Estimates, from a fitted model

# ML-estimated Debye temperature [K]; ML-estimated Vickers hardness [HV]
BIO | 170 311
GeTe₀.₉₆O₀.₀₄ | 210 122
NdSr₀.₅₅Ba₀.₄₅NiO₄ | 380 772
C₀.₉Si₀.₁ | 1800 7312
SiCuRh | 380 560
Fe₀.₀₅Ni₀.₉₅₂Ge₀.₉₇₄Al₀.₀₂₄ | 380 406
Dy₃.₆₈Ho₀.₃₂MgPt (F-43m) | 190 303
ZnCu2As1.8Sb0.2 | 240 357